β-tungsten, dilute Co impurity by ML-DFT (r2SCAN) -> heat of solution with respect to the pure elemental solute 0.76 eV
SnTl$_{4}$S$_{4}$ (#14) by ML-r2SCAN+rVV10 (remark: without LO-TO splitting) -> highest phonon wavenumber at q = 0 (without LO–TO splitting) 341 cm^-1
PdCu$_{3}$/O-terminated diamond(111) metal-semiconductor junction by ML-DFT (r2SCAN) -> γ$_{int}$ -1.33 J/m2
Pna21 BiInO3(110) on Pnma Sb2S3(100) by ML-r2SCAN+rVV10 with HSE06 band edges -> ΔE$_{v}$ (film relative to the substrate) -1.13 eV
Tb2MnFe3 (R-3m) by ML-DFT (r2SCAN) (remark: 4f levels left out) -> estimated band gap E$_{g}$ 0.00 eV
Imm2 Cu2GeTe3(010) on R-3m Cs2O(0001) by ML-r2SCAN+rVV10 (remark: this method failed a lab check) -> work of separation per unit area 0.44 J/m2
strontium orthoplumbate (Sr$_{2}$PbO$_{4}$) (#139), (112) slab by ML-DFT (r2SCAN) -> surface energy γ 0.87 J/m2
amorphous Si74Y16La6Ti4 oxide by ML-DFT (r2SCAN) (remark: a learned potential made the glass) -> energy of formation -3.11 eV per atom
interface of LaAl$_{0.25}$Y$_{0.75}$O$_{3}$ with BiLuO$_{3}$, pseudomorphic on Ba$_{0.5}$Pb$_{0.5}$TiO$_{3}$(001) by an ML model of a dielectric-dependent hybrid + spin-orbit coupling (remark: this method failed a lab check) -> ΔE$_{c}$ (second layer relative to the first layer) -2.22 eV
Ir$_{2}$Co (#164), (10-10) slab by ML-DFT (r2SCAN) -> vacuum work function 5.07 eV
Ga$_{4}$Ni$_{2}$Dy$_{3}$ (#174) by ML-DFT (r2SCAN) -> bulk modulus 95 GPa
monolayer PdS2 on CuZn(110) by ML-r2SCAN+rVV10 -> rigid work of separation 1.00 J/m2
hexagonal Co(0001) contact to tetragonal AgGaS$_{2}$(103) by ML-r2SCAN+rVV10 with HSE06 band edges (remark: this method failed a lab check) -> n-SBH 0.86 eV
tetragonal ZnF$_{2}$(100) with a CsCl-type YbIn(100) overlayer by ML-r2SCAN+rVV10 (remark: this method failed a lab check) -> work of separation per unit area 2.86 J/m2
SnPd$_{2}$Ca$_{2}$ (#1), (112) slab by ML-DFT (r2SCAN) -> surface energy γ 0.87 J/m2
Sc$_{3}$LuO$_{6}$ (#73) by ML-DFT (r2SCAN) -> static k value 15.8
Mn$_{2}$NiAsPtRhS$_{6}$ (#36), (130) slab by ML-RPBE -> DFT (RPBE) adsorption energy for C* 3.20 eV
film of Ta(110) on Sb$_{2}$O$_{3}$(100) (valentinite structure) by ML-r2SCAN+rVV10 with HSE06 band edges -> n-SBH 1.08 eV
amorphous aluminum zirconium titanium oxide (Zr/(Al+Zr+Ti) = 0.43, Ti/(Al+Zr+Ti) = 0.11) by ML-r2SCAN with HSE06's shift (remark: a learned potential made the glass; this method failed a lab check) -> estimated Tauc band gap 4.45 eV
Ba$_{2}$SbO$_{4}$ (#55) by ML-DFT (r2SCAN) -> plasma frequency ω$_{p}$ 1.91 eV
Pnma P2O5(100) on P63mc ZnO(10-10) by ML-r2SCAN+rVV10 with HSE06 band edges -> ΔE$_{v}$ (film relative to the substrate) -4.43 eV
NbTiB$_{2}$ (#38), (100) slab by ML-DFT (PBEsol) -> vacuum work function 3.65 eV
cubic BAs(110)/monoclinic As$_{2}$Te$_{3}$(001) stack by ML-r2SCAN+rVV10 with HSE06 band edges -> ΔE$_{v}$ (film relative to the substrate) -0.09 eV
cubic BaO(100) with a tetragonal Cu$_{2}$HgSiTe$_{4}$(103) overlayer by ML-r2SCAN+rVV10 (remark: this method failed a lab check) -> work of separation per unit area 0.65 J/m2